| compound | space group | functional | remark | result |
|---|---|---|---|---|
| Co-Fe-Hf glass (31 at.% Fe and 10 at.% Hf, balance Co) | - | ML-r2SCAN | a learned potential made the glass | energy of formation from the elements 0.00 eV per atom |
| hexagonal H27C25S2N7O9 | P-62m | ML-r²SCAN+rVV10 | - | m_e* 10.2 m_e |